Machine-learning estimates, not calculations

1. P63/mmc AlTi4N3(0001) on Pm-3m LaPb3(111): ML-r2SCAN+rVV10 ideal work of separation 2.73 J m⁻²
2. cubic TiN (100)/B2 PrMg (111): ML-r2SCAN+rVV10 ideal work of separation 1.56 J m⁻²
3. hexagonal SrAg5 (0001)/antiperovskite Ti3AlC (111): ML-r2SCAN+rVV10 ideal work of separation 2.71 J m⁻²
4. Pb (001)–Ta-ended CuAl2-type Ta2B (001) interface: ML-r2SCAN+rVV10 (remark: this method has passed no lab check, and failed one on pairs that react) ideal work of separation 2.44 J m⁻²
5. NiAl (110)–scheelite-type CaWO4 (001) interface: ML-r2SCAN+rVV10 (remark: this method failed a lab check: a work of adhesion's change between two substrates) ideal work of separation 0.48 J m⁻²
6. WC-type ZrTe (10-10)/orthorhombic PtGe2 (110): ML-r2SCAN+rVV10 ideal work of separation 0.73 J m⁻²
7. cubic CdTe (110)/half-Heusler HoNiSb (110): ML-r2SCAN+rVV10 ideal work of separation 1.45 J m⁻²
8. cubic Laves phase YNi2 (100)/tetragonal VNi3 (001): ML-r2SCAN+rVV10 ideal work of separation 4.54 J m⁻²